compound & symmetry & theory & interband ε2 (5 eV) \\
\hline
cubic Fe$_{5}$Hf & #216 & ML-DFT (r2SCAN) & 8.14 \\